ML estimates for known or invented materials (not simulated directly):

When Cr2O3Cl (space group No. 74) is calculated with ML-r2SCAN+U, the imaginary part of the interband dielectric function at 2 eV is 0.76.
We ran ML-r2SCAN+rVV10 on Fe2Nb3Ta3P3S4 (space group No. 6) and found that its imaginary part of the interband dielectric function at 2 eV is 18.2.
We ran ML-r2SCAN meta-GGA on U2NiSe4 (space group No. 227) and found that its imaginary part of the interband dielectric function at 2 eV is 5.23.
We ran ML-r2SCAN meta-GGA on Rh2Ir5Al10Zr6 (space group No. 149) and found that its imaginary part of the interband dielectric function at 2 eV is 20.6.
When LaPt2Cu2 (space group R-3m) is calculated with ML-r2SCAN meta-GGA, the imaginary part of the interband dielectric function at 2 eV is 19.7.
We ran ML-r2SCAN meta-GGA on Zn3Au2AgSc2 (space group No. 115) and found that its imaginary part of the interband dielectric function at 2 eV is 9.2.
When Mn2CoN (space group P63/mmc) is calculated with ML-r2SCAN meta-GGA, the imaginary part of the interband dielectric function at 2 eV is 21.7.
We ran ML-r2SCAN meta-GGA on Zn2BiGa4 (space group No. 63) and found that its imaginary part of the interband dielectric function at 2 eV is 32.6.
When MoNi4Rh (space group F-43m) is calculated with ML-r2SCAN meta-GGA, the imaginary part of the interband dielectric function at 2 eV is 38.2.
We ran ML-r2SCAN meta-GGA on Al2Ta5Ge (space group No. 69) and found that its imaginary part of the interband dielectric function at 2 eV is 22.4.
When Co3Cr5 (space group No. 140) is calculated with ML-r2SCAN meta-GGA, the imaginary part of the interband dielectric function at 2 eV is 33.8.
We ran ML-r2SCAN meta-GGA on AlLa2CaN (space group No. 123) and found that its imaginary part of the interband dielectric function at 2 eV is 16.3.
We ran ML-r2SCAN meta-GGA on AlAuCa2 (space group No. 11) and found that its imaginary part of the interband dielectric function at 2 eV is 7.7.
We ran ML-r2SCAN meta-GGA on AuCu5In3Zn9 (space group No. 123) and found that its imaginary part of the interband dielectric function at 2 eV is 18.9.
When In5Au6Al (space group Cmmm) is calculated with ML-r2SCAN meta-GGA, the imaginary part of the interband dielectric function at 2 eV is 16.1.
We ran ML-r2SCAN+rVV10 on BaCu2Ge6Te10 (space group P-6) and found that its imaginary part of the interband dielectric function at 2 eV is 18.8.
We ran ML-r2SCAN meta-GGA on LaPtZnGa2 (space group Imm2) and found that its imaginary part of the interband dielectric function at 2 eV is 16.1.
We ran ML-r2SCAN meta-GGA on Ca10Ga5Cu6Au4 (space group C2/c) and found that its imaginary part of the interband dielectric function at 2 eV is 14.0.
We ran ML-r2SCAN meta-GGA on Pd3CoZn3Sc (space group No. 65) and found that its imaginary part of the interband dielectric function at 2 eV is 19.6.
When Ga4SrMg5 (space group No. 111) is calculated with ML-r2SCAN meta-GGA, the imaginary part of the interband dielectric function at 2 eV is 17.7.
When Pt3Ga3ScZr2La7 (space group No. 215) is calculated with ML-r2SCAN meta-GGA, the imaginary part of the interband dielectric function at 2 eV is 21.1.
When Pd2CeSi (space group No. 42) is calculated with ML-r2SCAN meta-GGA, the imaginary part of the interband dielectric function at 2 eV is 18.5.
We ran ML-r2SCAN meta-GGA on ZnAg2Ba4 (space group No. 166) and found that its imaginary part of the interband dielectric function at 2 eV is 5.17.
We ran ML-r2SCAN meta-GGA on Ti6Ca2Ba (space group No. 191) and found that its imaginary part of the interband dielectric function at 2 eV is 19.2.
When Al2Mn5B2 (space group No. 64) is calculated with ML-r2SCAN meta-GGA, the imaginary part of the interband dielectric function at 2 eV is 21.0.
We ran ML-r2SCAN meta-GGA on Y5Ti9In3C6S4 (space group P-4m2) and found that its imaginary part of the interband dielectric function at 2 eV is 13.9.
We ran ML-r2SCAN meta-GGA on Zn6Ba12Sr (space group No. 8) and found that its imaginary part of the interband dielectric function at 2 eV is 8.4.
When GaRuInTi (space group No. 216) is calculated with ML-r2SCAN meta-GGA, the imaginary part of the interband dielectric function at 2 eV is 21.7.
When SrAu7O5 (space group Imm2) is calculated with ML-r2SCAN meta-GGA, the imaginary part of the interband dielectric function at 2 eV is 4.26.
When Ga8Zr3Mg2Ca3 (space group No. 10) is calculated with ML-r2SCAN meta-GGA, the imaginary part of the interband dielectric function at 2 eV is 23.1.
When La36Fe14P2Ir5Pt7 (space group Amm2) is calculated with ML-r2SCAN meta-GGA, the imaginary part of the interband dielectric function at 2 eV is 19.8.
We ran ML-r2SCAN meta-GGA on RuMnTi2 (space group No. 123) and found that its imaginary part of the interband dielectric function at 2 eV is 24.9.